{"formula": "AgBi2Br7", "sg": "No. 2", "xc": "ML-r2SCAN+rVV10", "mean electron effective mass [electron masses]": 1.08}
{"formula": "C6H4Cl2O2S", "sg": "No. 14", "xc": "ML-r2SCAN+rVV10", "mean electron effective mass [electron masses]": 5.0}
{"formula": "Tl2LaHoO6", "sg": "No. 7", "xc": "ML-r2SCAN", "mean electron effective mass [electron masses]": 0.41}
{"formula": "ZrO(SO4)", "sg": "No. 176", "xc": "ML-r2SCAN", "mean electron effective mass [electron masses]": 1.64}